Sc5Ge2Bi (space group I4/mcm); ML-DFT-r2SCAN; formation energy -0.79 eV/atom